# Estimates from a network trained on simulations (not first-principles results)

[ML-DFT-r2SCAN] Au in Fm-3m, dilute Cu solute: solution energy relative to the elemental solute = 0.02 eV
[ML-r²SCAN+rVV10] Li16Th3Ag8Te18 in P-1, triclinic, neutral point defect v_Te, Te-rich conditions: E_f = 2.52 eV
[ML-r²SCAN+rVV10] Y2ScAs2 in P4/mbm, tetragonal: shear elastic modulus = 58 GPa
[ML-r²SCAN+rVV10] RbLiBrCl in Cmcm, orthorhombic, temperature: 300: average LTC at 300 K excluding isotope scattering, from r2SCAN Boltzmann transport calculations = 0.78 W/m·K
[ML-DFT-HSE06] Cs2Cr4O13 in P2_1/c, monoclinic: estimated energy band gap = 3.61 eV
[ML-r²SCAN, quasi-harmonic to first order] TiFeRuHf in F-43m, cubic: r²SCAN orientation-averaged coefficient of linear thermal expansion at 300 K = 6.7 ppm/K
[ML-r²SCAN with HSE06 band edges] WRh3 on top of Si (111) (remark: this method failed a lab check): φBn = 0.64 eV
[ML-DFT-HSE06] RbLuO2 in P2_1/c, monoclinic: estimated energy band gap = 4.40 eV
[ML-DFT-r2SCAN] Y4Mg3Sc4Zn2Ni5 in P4/mmm: shear elastic modulus = 31.0 GPa
[ML-DFT-r2SCAN] Ca3Mg2Ga4 in C2/m, monoclinic: free-carrier plasma frequency = 3.41 eV
[ML-DFT-HSE06] NaYZn2F8 in I422, tetragonal: estimated energy band gap = 7.16 eV
[ML-DFT-HSE06] MnAgTeSe in P-1, triclinic: estimated energy band gap = 0.00 eV